compound & symmetry & functional & remark & result \\
\hline
BeCd4Te5 & R3m & ML-r2SCAN shifted to the HSE06 gap with spin–orbit coupling & - & ideal solar cell efficiency for a 0.5 μm thick absorber with direct absorption only 27.1 % \\
TiV2 & #164 & ML-r2SCAN & - & predicted band gap with SOC 0.00 eV \\
C16H14Cl2CuAs4S2 & P21/c & ML-r2SCAN+rVV10 shifted to the HSE06 gap & - & static index of refraction (electronic only) 2.03 \\
Ag11I26In3Pb3 & #58 & ML-r2SCAN+rVV10 & - & CB1–CB2 separation 0.03 eV \\
amorphous As47In30S15Te8 & - & ML-r2SCAN+rVV10 & a learned potential made the glass & average coordination number 3.6 \\
B2Cl2H6Li6O4 & #44 & ML-r2SCAN+rVV10 shifted to the HSE06 gap & - & νd 57.7 \\
CPZr3 & #63 & ML-r2SCAN & - & C13 95 GPa \\
F2K4NiO7P2 & #2 & ML-r2SCAN+U & - & E(next same-spin CB) − E(lowest CB) 0.02 eV \\
Tb4PdGa12 & Ama2 & ML-r2SCAN & - & vF,rms 5.94 ×10⁵ m/s \\
ZnGaNi2Mo9O30 & P-1 & ML-r2SCAN+U and HSE06 & - & electronic dipole polarizability 57.5 Å³ per formula unit \\
As2GdO8Y & #119 & ML-r2SCAN shifted to the HSE06 gap & - & photon energy hν at the 1 per micron onset of direct absorption 6.38 eV \\
ZnTiO3(10-14) (R-3) covered by SrTl(100) (Pm-3m) & - & ML-r2SCAN+rVV10 & - & minimum interfacial distance 2.40 Å \\
CuGd4InMgTe10 & #166 & ML-r2SCAN & - & average volume per atom 32.1 Å3/atom \\
Ba4AlGe3 & Pmm2 & ML-r2SCAN & - & C66 30.0 GPa \\
Ge2Ir2Te & #129 & ML-r2SCAN & - & C44 41.1 GPa \\
SrTe(100) (Fm-3m) covered by C(110) (Fd-3m) & - & ML-r2SCAN+rVV10 & - & interface dipole potential step ΔV 1.51 eV \\